# Surrogate-model predictions for known or invented materials

formula & theory & interface energy [J/m²] \\
\hline
Co$_2$Si/ZnS(110) interface & ML-r²SCAN & 1.75 \\
PdGa/c-BN(001) interface & ML-r²SCAN & 4.83 \\
Ta on ZnO(10-10) & ML-r²SCAN & -0.93 \\
Nb$_3$Au$_2$/β-Ga$_2$O$_3$(100) interface & ML-r²SCAN & -0.32 \\